These calculated values have been blurred a little, so none is exact

* wurtzite GaN (space group P63mc), C on Ga's site next to C on Ga's site: approximate hybrid DFT (HSE06) pairing energy (> 0 is attractive) for EF at the CBM 2.76 eV
* SiC (space group F-43m, cubic), vacancy-mediated N diffusion on the Si sublattice, 3C, charge state -1, unpaired electrons: 2: approximate DFT (r2SCAN) migration barrier for 3D percolation 6.34 eV
* HfO2 (space group Pca21, orthorhombic), H–O defect pair (H_i–O_i): approximate hybrid DFT (HSE06) pairing energy (> 0 is attractive) for H_i^{1+} + O_i^{0} → (H_i–O_i)^{1+} 0.22 eV
* Si, B_i migration, charge state -1: approximate DFT (r2SCAN) migration barrier for 3D percolation 0.1 eV
* HfSiO4 (space group I41/amd), Al on Si's site next to Y on Hf's site: approximate hybrid DFT (HSE06) (1-/2-) CTL above the VBM 1.25 eV
* AlN, O–N defect pair (O_N–N_i): approximate hybrid DFT (HSE06) (remark: O_N–N_i(+3) is lower with its parts further apart; the host may rearrange around O_N–N_i(+3)) pairing energy (> 0 is attractive) for EF at the VBM -1.85 eV
* α-quartz SiO2 (space group P3221), S on O's site next to a vacancy of O: approximate hybrid DFT (HSE06) pairing energy (> 0 is attractive) for neutral pair from neutral constituents 0.2 eV